Estimated by a model fitted to DFT

We ran ML-predicted r2SCAN+rVV10 on Cu2ZnGeS4(001)/hexagonal MoS2(0001) and found that its work of separation is 0.38 J/m². When RbLaS2(0001)/MgCl2(0001) is calculated with ML-predicted r2SCAN+rVV10, the work of separation is 0.14 J/m².